{"formula": "Ta₆FeCo₃Ge₂ (tantalum iron cobalt germanide)", "sg": "#42", "xc": "ML-r2SCAN meta-GGA", "dielectric loss factor ε″ at 633 nm wavelength": 24.8}
{"formula": "Sc2NbZn7Cr2", "sg": "P4/nmm", "xc": "ML-r2SCAN meta-GGA", "DOS(EF) [per eV per atom]": 0.353}